Estimates for ideal, clean interfaces

P42/mnm ZnF2(101) on Fd-3m Co3O4(111) by estimated r2SCAN+rVV10 => W_sep 1.12 J/m^2
Zr (0001)–rock salt-structured ZrN (001) interface by estimated r2SCAN+rVV10 (remark: this method has passed no lab check, and failed one on pairs that react) => W_sep 2.98 J/m^2
film of MoO2 (100) (P42/mnm) on BeTe (110) (F-43m) by estimated r2SCAN+rVV10 (remark: this method failed a lab check: work of separation) => W_sep 0.81 J/m^2
film of YB6 (111) (Pm-3m) on LaB6 (111) (Pm-3m) by estimated r2SCAN+rVV10 => W_sep 3.38 J/m^2
film of TaO2 (100) (P42/mnm) on TiSi2 (010) (Fddd) by estimated r2SCAN+rVV10 => W_sep 1.66 J/m^2
film of SiC (100) (F-43m) on ThSe2 (100) (Pnma) by estimated r2SCAN+rVV10 => W_sep 2.5 J/m^2
film of TiH2 (101) (I4/mmm) on SnS (100) (Pnma) by estimated r2SCAN+rVV10 (remark: this method failed a lab check: work of separation) => W_sep 0.54 J/m^2
P-6m2 WN(10-10) on Pnnm PtGe2(101) by estimated r2SCAN+rVV10 => W_sep 1.3 J/m^2